Task: estimate the ML-r2SCAN result for Al₂S₄V [C2/m] (remark: without LO-TO splitting).
Answer: highest zone-center phonon 445 cm⁻¹

Q: What does ML-r2SCAN give for Cs₃HgPd₈ [P-62m]?
A: The estimated band gap is 0.0 eV.

Q: What does ML-HSE06 give for B₅MgO₁₀Y [P2₁/c]?
A: The estimated band gap is 7.8 eV.

Task: estimate the ML-r²SCAN+rVV10 result for SnO₂ (110) covered by AgBr (111) (remark: this method failed a lab check).
Answer: work of separation 0.8 J/m²

Q: What does ML-r²SCAN+rVV10 with HSE06 band edges give for the Nb₅Si₃ (100)/RbCl (100) interface (remark: this method failed a lab check)?
A: The electron barrier is 1.0 eV.

Task: estimate the ML-r²SCAN+rVV10 with HSE06 band edges result for ML SnSe₂ in contact with Rh (111) (remark: this method failed a lab check).
Answer: electron barrier 0.1 eV

Q: What does ML-r²SCAN with hybrid band edges give for a DyTaO₄/GaN gate stack (remark: a learned potential made the glass; this method failed a lab check; 4f levels left out)?
A: The electron barrier is 1.6 eV.

Q: What does ML-HSE06 give for Al₄Ga₂MgP₈Si [Pm]?
A: The estimated band gap is 2.3 eV.

Task: estimate the ML-r2SCAN result for the Ag₃KO₂₄Ru₂S₆ (01-2) surface [P-1].
Answer: surface energy 0.3 J/m²

Task: estimate the ML model of the study of a defect (r²SCAN, against HSE06's band edges) result for interstitial O in Ga2Al4O9 [P-3c1] (remark: further charges may be stable).
Answer: defect's formation energy in mid-gap, under the growth that favours it 4.7 eV

Q: What does ML-r2SCAN give for BCsKNaP₂ [P4/nmm]?
A: The electron effective mass is 0.7 electron masses.

Task: estimate the ML-r2SCAN result for a BeTa electrode on ZrO₂, with 2 interfacial O atoms per nm² (remark: a learned potential made the glass).
Answer: unrelaxed work of separation 3.7 J/m²